ML estimates for real and hypothetical materials (not simulated directly):

When RbMnHP3O10 [C2] is calculated with ML-r2SCAN+U, the log moment slope with log volume is 0.1.